Task: estimate the ML-r²SCAN+rVV10 with HSE06 band edges result for R-3m Pt3Te4(0001) on Pm-3m SrTiO3(100) (remark: this method failed a lab check).
Answer: n-type Schottky barrier 1.23 eV

Q: What does ML-r²SCAN+rVV10 with HSE06 band edges give for P6_3/mmc Ti2GaN (0001) on F-43m BeS (110) (remark: this method failed a lab check)?
A: The n-type Schottky barrier is 1.01 eV.

Task: estimate the ML-r²SCAN+rVV10 with HSE06 band edges result for P-3m1 ZrTe2 (0001) on Fd-3m Mg2GeO4 (111) (remark: this method failed a lab check).
Answer: n-type Schottky barrier 1.35 eV

Q: What does ML-r²SCAN+rVV10 with HSE06 band edges give for Im-3m Mo (100) on Fd-3m C (111) (remark: this method failed a lab check)?
A: The n-type Schottky barrier is 4.19 eV.